This document contains no calculations or measurements, only machine-learned estimates of what each named method would give. Some random noise has been added.

As for a film of Ag(111) on Hf-ended aluminium diboride-type HfB2(0001) with C at a coverage of 0.44 ML at the interface (remark: not checked against measurements), the impurity-modified work of separation with ML-estimated r2SCAN comes out at 2.08 J/m2.
Note that the ML-estimated r2SCAN segregation energy (energy change on moving the dopant from inside the semiconductor to its most stable interface site) for a single W interstitial sitting between the Nb3Ir film and the Si(111) surface (remark: an idealized interface) is -2.2 eV.
ML-estimated HSE06 | a monovacancy with two B and two S substituted in its first shell in Ge (Fd-3m) (remark: all defects neutral) | cumulative binding energy | 4.8 eV
With ML-estimated HSE06, the binding energy for the first-neighbour pair formed by the Cr interstitial and the vanadium interstitial in ZnO (remark: all defects neutral) is 2.6 eV.
Method: ML-estimated HSE06; property: pair dissociation energy (energy needed to split the neutral pair into isolated neutral defects); structure: a single Re atom replacing Zr adjacent to an extra Al atom between lattice sites in ZrO2; value: 4.3 eV.
Evaluating the pair binding energy (energy of the isolated neutral defects minus that of the neutral pair) for one O atom in place of a host Ge atom directly beside Mg at a site normally held by Si in SiGe, ordered as zinc blende (the real alloy is random) with ML-estimated HSE06 gives about 2.6 eV.
The value we adopt for the ML-estimated HSE06 pair binding energy (energy of the isolated neutral defects minus that of the neutral pair) of the nearest-neighbour pair of the Ti-on-Ga substitution and a vacant Sb site in GaSb is 1.5 eV.
With exchange and correlation described by ML-estimated r2SCAN, the bulk-to-interface transfer energy (dopant energy at the best interface site minus that in the semiconductor) for substitutional Al on the Si site at an interface site in the amorphous Al0.7Ca0.3O1.35/SiGe3(001) stack (remark: an idealized interface; a learned potential made the glass) is -0.6 eV.
With ML-estimated HSE06, the interstitial-to-cluster binding energy for the H_i defect added to the dopant-decorated vacancy PV in germanium (remark: all defects neutral) is 2.5 eV.
System: the B_i defect with N at an interstitial site as its nearest neighbour in cuprite Cu2O (remark: all defects neutral); functional: ML-estimated HSE06; defect-pair binding energy: 4.4 eV.
